Properties predicted by machine learning for materials that may not exist (not first-principles results)

When the zirconia–CrMn interface is calculated with ML-DFT (r2SCAN) (remark: a learned potential made the glass), the work of adhesion W_ad for rigid separation is 3.1 J/m^2.
We ran ML-DFT (r2SCAN) on the hafnium oxide–crystalline TcW interface (remark: a learned potential made the glass) and found that its work of adhesion W_ad for rigid separation is 2.7 J/m^2.
We ran ML-DFT (r2SCAN) on the alumina–largely disordered Cd₃La interface, with 4.5 O/nm² at the interface (remark: a learned potential made the glass) and found that its work of adhesion W_ad for rigid separation is 3.0 J/m^2.
When the hafnium oxide–crystalline Nb₃AlN₄ interface is calculated with ML-DFT (r2SCAN) (remark: a learned potential made the glass), the work of adhesion W_ad for rigid separation is 2.4 J/m^2.
When the alumina–Tl₃W interface is calculated with ML-DFT (r2SCAN) (remark: a learned potential made the glass), the work of adhesion W_ad for rigid separation is 0.4 J/m^2.
We ran ML-DFT (r2SCAN) on the hafnium oxide–W₃Ti interface, with 4.5 O/nm² at the interface (remark: a learned potential made the glass) and found that its work of adhesion W_ad for rigid separation is 3.6 J/m^2.
When CaMo on amorphous SiO2 is calculated with ML-DFT (r2SCAN) (remark: a learned potential made the glass), the work of adhesion W_ad for rigid separation is 2.6 J/m^2.
When the silica–crystalline Ta₃HfN₄ interface is calculated with ML-DFT (r2SCAN) (remark: a learned potential made the glass), the work of adhesion W_ad for rigid separation is 0.5 J/m^2.